Q: What does ML-r2SCAN+rVV10 give for AuBrTe in P42/mmc?
A: The m_h* is 0.57 m_e.

Q: What does ML-r2SCAN give for BaCu3MgO7PdZr in Cm?
A: The m_h* is 3.14 m_e.

Q: What does ML-r2SCAN give for Na2CaHfSe4 in Cmmm?
A: The m_h* is 0.68 m_e.

Q: What does ML-r2SCAN+U give for BaF7MgNi in P21/c?
A: The m_h* is 11.9 m_e.